# Machine-learning estimates for known or invented materials (not first-principles results)

With ML-HSE06+D3, we obtain for ZnBaS2 (space group R-3m, No. 166) a formation energy of -1.5 eV per atom.
Calculations on Cu5GdAu2Se6 (space group C2/m, No. 12) with ML-r2SCAN yield a predicted band gap of 0.4 eV.
With ML-r²SCAN+rVV10, we obtain for Cs2SiTe2S (space group C2/m, No. 12) a formation energy of -1.0 eV per atom.
Calculations on Ir(111) on ZnTiO3(0001) (ilmenite structure) with ML-r²SCAN+rVV10 with HSE06 band edges yield an electron barrier of 2.6 eV.
With ML-PBEsol, we obtain for the (110) beta-AlCuAu2 surface a work function of 5.0 eV.
Calculations on C16H12O5F (space group P-1, No. 2) with ML-r²SCAN+rVV10 yield a predicted band gap of 2.5 eV.
With ML-DD-RSH-CAM, we obtain for a substitutional Si impurity at the Ga site (Si_Ga) in AlGa2LaS6 (space group C2/c, No. 15) (remark: further charges may be stable) a transition level above valence band (+1/0) of 3.2 eV.
Calculations on AlCo2Ba2F11 (space group P3_2, No. 145) with ML-r²SCAN+U yield a hole mass of 48 m_e.
Calculations on Be2MgLi3P3 (space group I4mm, No. 107) with ML-HSE06 yield a static dielectric constant of 17.
Calculations on an Au interstitial (Au_i) in NbAu3Te4 (space group P-43m, No. 215) (in the growth environment that most promotes this defect) with ML-r²SCAN+rVV10 with HSE06 band edges (remark: further charges may be stable) yield a formation energy with Fermi level in mid gap of 1.2 eV.
With ML-r²SCAN on a learned potential's paths, we obtain for O vacancy (Va_O) diffusion in NdBiO3 (space group C2/c, No. 15) (ion charge: -2, path: the easiest) a migration barrier of 0.6 eV.
Calculations on melt-quenched amorphous Si0.397B0.603:H (32 at.% H, mass density 2.141 g cm⁻³) with ML-r²SCAN+rVV10 (remark: a learned potential made the glass) yield a formation energy of 0.2 eV/atom.
With ML-r2SCAN, we obtain for the (11-26) ordered AlAs0.5P0.5 surface (space group R3m, No. 160) a surface energy of 1.2 J/m².
Calculations on monolayer α-In2Se3 (octahedral In down) on a TiC(100) electrode with ML-r²SCAN+rVV10 with HSE06 band edges (remark: this method failed a lab check) yield an electron barrier of -0.4 eV.
Calculations on the Mg–Tb antisite pair in PdMgTb (space group P-62m, No. 189) (charge: 0) with ML-r2SCAN yield an energy to exchange two nearby atoms of 0.8 eV.
With ML-r²SCAN+U, we obtain for Sn2Fe10NiRa2O22 (space group P-1, No. 2) an electron effective mass of 7 electron masses.
With ML-r2SCAN, we obtain for Ba2La2Zn3Ge20 (space group P-4m2) a mean linear thermal expansion at 300 K of 13 ppm/K.
With ML-r²SCAN+D4, we obtain for VTe3 (space group P2_1/m, No. 11) a bulk modulus of 26 GPa.
With ML-r2SCAN, we obtain for Ir4InMgY2 (space group P4/mbm, No. 127) a phonon-limited resistivity at 300 K of 9 μΩ cm.
Calculations on Co5Y12Te (space group Immm, No. 71) with ML-r2SCAN yield a formation energy of -0.2 eV per atom.
Calculations on W8ZrSc7Sr16O48 (space group P1, No. 1) with ML-r²SCAN+U yield a formation energy of -3.2 eV per atom.
With ML-r2SCAN, we obtain for Mo and Te on each other's sites in Mo3Te5 (space group Cm) (charge: 0) an energy to exchange two nearby atoms of 5.3 eV.
With ML-r2SCAN, we obtain for Bi2Ti4P (space group I4/mcm, No. 140) a plasma frequency of 2.0 eV.
With ML-HSE06, we obtain for Pt2Ir (space group Fd-3m, No. 227) a predicted band gap of 0.0 eV.